- amorphous Ga8Si5Te72Sb15: an ML model of a learned potential density 5.58 g/cm³
- Mg₃Sb₂ (magnesium antimonide) in #164, Li_Mg: ML-DD-RSH-CAM (remark: further charges may be stable) transition level above valence band (0/-1) 0.00 eV
- GaAu₄ in #87, Au–Ga exchange defect, charge: 0: ML-r2SCAN energy to exchange two nearby atoms 0.23 eV
- elpasolite Cs₂KCrF₆: ML-r2SCAN, quasi-harmonic to first order mean linear thermal expansion at 300 K by r2SCAN 25.7 10⁻⁶/K
- Nb (niobium) in #229, Ba at infinite dilution: ML-r2SCAN heat of solution from its element 4.02 eV
- Ca5NbN5 in Cm: ML-r2SCAN estimated band gap 1.48 eV
- interface of Ba₀.₅Pb₀.₅ZrO₃ with PbHfO₃, (001) orientation, at the in-plane lattice constant of CaZrO₃: an ML model of a dielectric-dependent hybrid + spin-orbit coupling (remark: this method failed a lab check) electron barrier from the first layer into the second -0.73 eV
- Ti5Ge3 on Si(110), with segregated In: ML-r2SCAN interface energy 0.64 J/m²
- NaAuZr₂F₁₁ in #2: ML-r2SCAN bulk modulus 25.2 GPa
- Mn2WO5 in Fmmm, (013) surface: ML-r2SCAN ionization potential 5.15 eV
- CdScAlTiO₆ in #69: ML-r2SCAN mean lattice thermal conductivity with one isotope of each element at 300 K by the Boltzmann equation in r2SCAN 4.9 W/(m K)
- LaH3 in Fm-3m: ML-HSE06 estimated band gap 0.09 eV
- YRuCa₅ in #123: ML-r2SCAN formation energy 0.03 eV per atom
- BaAlZn₂Ge in #123: ML-HSE06 estimated band gap 0.00 eV
- K₂MnTe₃ in #59, (100) slab: ML-r2SCAN+rVV10 surface energy 0.26 J/m²
- LiTlCd₃Te₄S in #121: ML-r2SCAN+rVV10 (remark: without LO-TO splitting) highest zone-center phonon frequency 364 cm⁻¹